amorphous N5Se60Te35
functional: ML-r2SCAN+rVV10
remark: a learned potential made the glass
density: 4.85 g/cm³

NaNO3 (10-14) [R-3c] covered by ZnO (10-10) [P63mc], fit 2
functional: ML-r2SCAN+rVV10 with HSE06 band edges
valence offset (film less substrate): 1.78 eV

BaSnO3/BiLuO3 grown on Ba0.5Sr0.5ZrO3(001)
functional: an ML model of a dielectric-dependent hybrid with spin–orbit coupling
remark: this method failed a lab check
hole barrier from the first layer into the second: -1.34 eV

a-SiMgOx (Si:Mg = 84:16)
functional: ML-r2SCAN meta-GGA
remark: a learned potential made the glass
estimated gap with tail states: 4.64 eV

orthorhombic SrMg2Ni in Cmcm
functional: ML-r2SCAN+rVV10
shear modulus: 20.0 GPa

wurtzite NiO, Fe-on-Ni substitution
functional: ML-r2SCAN with HSE06 band edges
remark: further charges may be stable
transition level above valence band (+1/0): 2.19 eV

monoclinic Sc8HfZr2 in C2/m, (100) facet
functional: ML-r2SCAN meta-GGA
work function: 3.08 eV

hexagonal CsNiO2 in P622, neutral vacant O site, O-rich conditions
functional: ML-r2SCAN+U
formation energy: 2.43 eV

IrO2 (100) (rutile structure) covered by Ir (001)
functional: ML-r2SCAN+rVV10
remark: this method failed a lab check
work of separation: 3.49 J/m²

In0.6875Al0.3125As0.3125P0.6875/Ga0.375In0.625As grown on InP(110)
functional: ML-HSE06 with spin–orbit coupling
remark: this method failed a lab check
hole barrier from the first layer into the second: -0.45 eV

GaMo4Se8 in Imm2, at 300 K
functional: ML-r2SCAN+rVV10
isotopically pure lattice thermal conductivity: 8.8 W/(m K)

C10H23VO4 in P-1
functional: ML-r2SCAN+rVV10
mean electron effective mass: 33 m_e

NaMn2BiO6 in R3
functional: ML-r2SCAN+U
hole mass: 2.29 m_e

orthorhombic BaSrAuGe3 in Fmmm
functional: ML-r2SCAN meta-GGA
phonon-limited resistivity at 300 K: 81 μΩ cm

orthorhombic Mg8Ga12O25(O2) in Cmm2
functional: ML-HSE06 hybrid DFT
formation energy: -2.19 eV/atom

Al7Te10 in R32
functional: ML-r2SCAN+rVV10
remark: without LO-TO splitting
highest zone-center phonon frequency: 389 cm-1